Machine-learning estimates, not calculations

bixbyite Y2O3, Be on Y's site next to F on O's site by ML-estimated HSE06 -> complex binding energy for total charge -1 0.78 eV
β-Ga2O3 [C2/m], Ge_Ga substitutional defect and one C atom in place of a host O atom side by side by surrogate HSE06 -> pair binding energy for a Fermi level at mid-gap -0.49 eV
wurtzite GaN, complex of substitutional Cl on the N sublattice and a Ga_i interstitial by surrogate HSE06 -> Fermi-level-dependent binding energy at the conduction band's bottom 0.68 eV
CuAu-I ordered InGaAs2 [P-4m2], Ga_i-Mn_i complex, an ordered alloy by ML-HSE06 -> charge-conserving binding energy for Ga_i(+1) + Mn_i(0) + e⁻ → Ga_i–Mn_i(0) 0.54 eV